Surrogate-model predictions

With ML-r2SCAN+rVV10, we obtain for Fm-3m ThN(111) on P63/mmc Er(10-10) a work of separation per unit area of 3.05 J m-2.